Approximate values from a learned model (not first-principles results):

Crystal	Symmetry	System	Functional	Remark	ΔH_f (E_F = E_VBM + E_g/2) [eV]
BaCa3F8 (barium calcium fluoride)	Pm-3m, No. 221	point defect La_{Ca}, at the defect's most favorable μ limit	ML-r²SCAN with HSE06 band edges	further charges may be stable	-2.52